# Values estimated by a neural network for known or invented materials (not simulated directly)

We ran ML-r2SCAN+rVV10 on Bi$_2$Ca$_3$PdSc$_3$ (P-62m) and found that its bulk resistivity times mean free path along the axis where the product is largest is 96 ×10⁻¹⁶ Ω m².
We ran ML-r²SCAN on B$_2$GeNi$_8$SbZn$_4$ (I4/mmm) and found that its bulk resistivity times mean free path along the axis where the product is largest is 21.4 ×10⁻¹⁶ Ω m².
When CaRh$_3$Sn$_2$ (P6mm) is calculated with ML-r²SCAN, the bulk resistivity times mean free path along the axis where the product is largest is 33.5 ×10⁻¹⁶ Ω m².
We ran ML-r²SCAN on Ag$_6$Ca$_9$Mn$_{18}$Ta$_4$V$_2$ (C2/m) and found that its bulk resistivity times mean free path along the axis where the product is largest is 94 ×10⁻¹⁶ Ω m².
We ran ML-r2SCAN+rVV10 on Y8GeTe3Se3 (R-3m) and found that its bulk resistivity times mean free path along the axis where the product is largest is 53 ×10⁻¹⁶ Ω m².
We ran ML-r²SCAN on Nb$_4$Ta$_5$W (P4/mmm) and found that its bulk resistivity times mean free path along the axis where the product is largest is 7.7 ×10⁻¹⁶ Ω m².
We ran ML-r2SCAN+rVV10 on Ag$_2$AlMnSSe$_3$ (I-4) and found that its bulk resistivity times mean free path along the axis where the product is largest is 56 ×10⁻¹⁶ Ω m².
We ran ML-r2SCAN+rVV10 on Bi$_4$P$_6$Ru$_{10}$Se$_5$ (P-1) and found that its bulk resistivity times mean free path along the axis where the product is largest is 112 ×10⁻¹⁶ Ω m².
When Ni$_2$Sc$_8$Sn (C2/m) is calculated with ML-r²SCAN, the bulk resistivity times mean free path along the axis where the product is largest is 41.5 ×10⁻¹⁶ Ω m².
We ran ML-r²SCAN on Al6In2Ga (P-3m1) and found that its bulk resistivity times mean free path along the axis where the product is largest is 10.5 ×10⁻¹⁶ Ω m².
When CaGaIrLa (Amm2) is calculated with ML-r²SCAN, the bulk resistivity times mean free path along the axis where the product is largest is 29.9 ×10⁻¹⁶ Ω m².
When Ga6Zr2O (C2/m) is calculated with ML-r²SCAN, the bulk resistivity times mean free path along the axis where the product is largest is 26.3 ×10⁻¹⁶ Ω m².
When Ca5IrAg4 (P41212) is calculated with ML-r²SCAN, the bulk resistivity times mean free path along the axis where the product is largest is 20.1 ×10⁻¹⁶ Ω m².
We ran ML-r²SCAN on In$_2$LaSi (Cmcm) and found that its bulk resistivity times mean free path along the axis where the product is largest is 32.6 ×10⁻¹⁶ Ω m².
We ran ML-r²SCAN on CoFeMn$_6$ (I4/mmm) and found that its bulk resistivity times mean free path along the axis where the product is largest is 34.6 ×10⁻¹⁶ Ω m².
We ran ML-r²SCAN on Cu$_4$Fe$_2$Ge$_6$Sc$_3$ (I4/mmm) and found that its bulk resistivity times mean free path along the axis where the product is largest is 42.1 ×10⁻¹⁶ Ω m².
When AgLa$_6$Sc$_5$ (Immm) is calculated with ML-r²SCAN, the bulk resistivity times mean free path along the axis where the product is largest is 27.4 ×10⁻¹⁶ Ω m².
We ran ML-r²SCAN on Mg4RhP (P-1) and found that its bulk resistivity times mean free path along the axis where the product is largest is 38.9 ×10⁻¹⁶ Ω m².
When CoIr$_2$OsPt$_2$Zr$_2$ (Pmmm) is calculated with ML-r²SCAN, the bulk resistivity times mean free path along the axis where the product is largest is 24.2 ×10⁻¹⁶ Ω m².
We ran ML-r²SCAN on Si$_2$Sn$_5$Zn (I4/mmm) and found that its bulk resistivity times mean free path along the axis where the product is largest is 12.4 ×10⁻¹⁶ Ω m².
We ran ML-r²SCAN on PdPtSc$_6$ (I4/mmm) and found that its bulk resistivity times mean free path along the axis where the product is largest is 39.9 ×10⁻¹⁶ Ω m².
When Ni2C (Cmmm) is calculated with ML-r²SCAN, the bulk resistivity times mean free path along the axis where the product is largest is 13.4 ×10⁻¹⁶ Ω m².
We ran ML-r²SCAN on Re$_2$SbSc$_2$Sr (Cmcm) and found that its bulk resistivity times mean free path along the axis where the product is largest is 118 ×10⁻¹⁶ Ω m².
We ran ML-r²SCAN on YZrCu4GePt2 (P4/nmm) and found that its bulk resistivity times mean free path along the axis where the product is largest is 27.1 ×10⁻¹⁶ Ω m².
We ran ML-r²SCAN on Mn$_6$NO$_2$ (Pnnm) and found that its bulk resistivity times mean free path along the axis where the product is largest is 64 ×10⁻¹⁶ Ω m².
When Au$_5$InSc$_4$ (P4/mmm) is calculated with ML-r²SCAN, the bulk resistivity times mean free path along the axis where the product is largest is 22.6 ×10⁻¹⁶ Ω m².
When Cu$_2$PdTa (P2$_1$/m) is calculated with ML-r²SCAN, the bulk resistivity times mean free path along the axis where the product is largest is 25.5 ×10⁻¹⁶ Ω m².
When In$_2$Ta$_3$Te$_6$ (R32) is calculated with ML-r2SCAN+rVV10, the bulk resistivity times mean free path along the axis where the product is largest is 128 ×10⁻¹⁶ Ω m².
We ran ML-r²SCAN on AgBi$_2$IrO$_6$ (R3) and found that its bulk resistivity times mean free path along the axis where the product is largest is 296 ×10⁻¹⁶ Ω m².
When S$_2$Sb$_5$SiTe$_3$Y$_{12}$ (I-42m) is calculated with ML-r2SCAN+rVV10, the bulk resistivity times mean free path along the axis where the product is largest is 41.6 ×10⁻¹⁶ Ω m².
We ran ML-r²SCAN on TaSb2Ag2 (P4/mbm) and found that its bulk resistivity times mean free path along the axis where the product is largest is 35.4 ×10⁻¹⁶ Ω m².
When Cu$_3$Ga$_8$Nd$_3$Pt$_2$ (P6$_3$/mmc) is calculated with ML-r²SCAN, the bulk resistivity times mean free path along the axis where the product is largest is 29.3 ×10⁻¹⁶ Ω m².